Estimates, from a fitted model

Columns: ML-estimated bandgap [eV]; ML-estimated compression modulus [GPa]; ML-estimated volume per atom [Å³]; ML-estimated formation enthalpy [eV per atom]
BrCdHO: 3.82 40.1 16.22 -1.17
Na<sub>2</sub>O<sub>6</sub>TeZr: 3.64 138 11.91 -2.32
Ga<sub>1.95</sub>Cu<sub>0.04</sub>S<sub>2.96</sub>: 2.78 49.5 21.4 -1.02
Ce2FeCoO6: 1.44 163 11.86 -2.79
RhNb<sub>0.99</sub>Ta<sub>0.01</sub>O<sub>4</sub>: 1.80 218 11.13 -2.06
Fe<sub>3</sub>O<sub>4</sub>Rb<sub>2</sub>: 1.78 55 16.17 -1.59
Pr2Hf2BrO9: 4.05 132 14.27 -3.12
Cd0.8Cu0.2S: 1.85 61 23.2 -0.67
Na2In2PbS6: 2.31 28.6 24.8 -0.83
As2O2.95Te0.05 [Fd-3m]: 3.87 14.0 16.47 -1.33
MgS<sub>4</sub>SnSr: 2.64 39.6 25.1 -1.40
O<sub>25</sub>Sb<sub>3</sub>Ta<sub>6</sub>V: 3.47 128 13.40 -2.52
Nb4Ag2S11: 1.05 62 19.41 -0.87
InNO<sub>6</sub>Te<sub>2</sub>: 3.60 41.1 14.76 -1.12
Mg<sub>0.2</sub>Co<sub>0.8</sub>S: 0.94 92 16.13 -0.69
Sc<sub>2</sub>Se<sub>2.4</sub>O<sub>0.6</sub>: 1.47 76 20.5 -2.28
AlGe<sub>2</sub>O<sub>6</sub>Rb: 5.35 77 14.04 -2.40
Si<sub>0.97</sub>N<sub>0.03</sub> [#227]: 0.90 95 19.67 -0.02
HgCr<sub>1.2</sub>Al<sub>0.8</sub>S<sub>4</sub> [#227]: 1.59 85 19.26 -0.86
C<sub>11</sub>H<sub>4</sub>Se<sub>2.9</sub>Te<sub>0.1</sub>: 1.98 11.1 14.06 0.22
BeS<sub>0.98</sub>Se<sub>0.02</sub>: 4.25 105 14.51 -1.22
Ga<sub>0.6</sub>Al<sub>1.4</sub>O<sub>3</sub>: 7.17 219 9.09 -3.11
KO<sub>4</sub>Rb<sub>2</sub>V: 4.02 32.8 19.32 -2.34
BaO<sub>3</sub>Se<sub>2</sub>Zr<sub>2</sub> [#5]: 2.14 78 18.99 -2.96